A fitted model's guesses

ML-r²SCAN+rVV10 with HSE06 band edges run on monoclinic indium tantalate (010)/tetragonal Ca3BN3 (110) heterojunction finished: valence band lineup (film measured from the substrate) = -3.43 eV